ML estimates (not simulated directly):

We ran ML-DFT-r2SCAN on a Ti₅Si₃/diamond(001) Schottky junction and found that its interfacial energy σ is 3.5 J/m².
We ran ML-r2SCAN+rVV10 on the (110) surface of K5FeS4 in Cmc21 and found that its surface energy γ is 0.3 J/m².
When tetragonal In(110) on cubic KBr(100) is calculated with ML-r2SCAN+rVV10 (remark: this method failed a lab check), the work of interfacial separation is 0.2 J/m².
When a ScNi₂Ga/Ge(110) Schottky junction is calculated with ML-r2SCAN with HSE06 band edges (remark: this method failed a lab check), the Ec − EF at the interface is 0.4 eV.
When Cd1 Hg2 Se3 in No. 64 is calculated with ML-r2SCAN+rVV10, the estimated band gap is 0.1 eV.
We ran ML-DFT-r2SCAN on Ca1 Ga7 Ir2 Mg1 Sn1 in No. 107 and found that its formation energy from the elements is -0.4 eV atom⁻¹.
We ran ML-r2SCAN+rVV10 on Ca2 S8 Zr3 in No. 12 (remark: without LO-TO splitting) and found that its highest phonon wavenumber at q = 0 (without LO–TO splitting) is 353 cm-1.
We ran ML-r2SCAN+rVV10 on the Mg–Te antisite pair in Mg1 Te1 in No. 62 (charge: 0) and found that its defect formation energy E_form of a closely spaced antisite pair is 6.2 eV.
We ran ML-r2SCAN+U on Ca1 La1 O6 Ru1 Y1 in No. 7 and found that its average electron effective mass is 12 mₑ.
When the (13-1) surface of Ga2Ti2O7 in C2/m is calculated with ML-DFT-r2SCAN, the surface energy γ is 0.9 J/m².
We ran ML-HSEsol on In5 P3 S4 Tl2 in No. 58 and found that its ion-clamped dielectric constant is 8.
We ran ML-r2SCAN+rVV10 on As1 O6 Si1 Tl1 in No. 149 and found that its average electron effective mass is 0.3 mₑ.
We ran ML-r2SCAN+rVV10 with HSE06 band edges on Rh(001) on In2O3(110) (bixbyite structure) and found that its Ec − EF at the interface is 0.0 eV.
When C9H14Cl5Cu2N in P-1 is calculated with ML-r2SCAN+rVV10, the valence-band hole effective mass is 13 mₑ.
We ran ML-DFT-HSE06 on Cs2 Cu2 O5 Zr1(102̄) in No. 12 (from the bulk band edges) and found that its valence band maximum below the vacuum level is 4.3 eV.
When As3 Cd2 P1 Sn2(123̄) in No. 5 is calculated with ML-r2SCAN+rVV10, the surface energy γ is 0.7 J/m².